Surrogate-model predictions

Calculations on the V(110)/TiO2-ended cubic perovskite-type SrTiO3(001) interface with estimated r2SCAN+rVV10 (remark: this method failed a lab check: a work of adhesion's change between two substrates) yield a W_sep of 2.97 J m-2.
Calculations on a PrH2(111)/Bi(01-12) stack with estimated r2SCAN+rVV10 yield a W_sep of 1.07 J m-2.
With estimated r2SCAN+rVV10, we obtain for a ZnTe(100)/Zn2SnO4(001) [spinel (100)] stack a W_sep of 1.3 J m-2.
Calculations on Pm-3m ZrRh3(111) on P-3m1 Sc2C(10-10) with estimated r2SCAN+rVV10 yield a W_sep of 3.01 J m-2.
With estimated r2SCAN+rVV10, we obtain for a V2AlC(0001)/rhombohedral InSe(0001) stack (remark: this method failed a lab check: work of separation) a W_sep of 1.99 J m-2.
Calculations on Pm-3m CsAu(110) on Pnma Sr3SiO(100) with estimated r2SCAN+rVV10 yield a W_sep of 0.67 J m-2.
Calculations on a Re(10-10)/Ga(001) stack with estimated r2SCAN+rVV10 yield a W_sep of 3.51 J m-2.
With estimated r2SCAN+rVV10, we obtain for P4/mmm TiAl(001) on Fm-3m GdSb(100) a W_sep of 2.9 J m-2.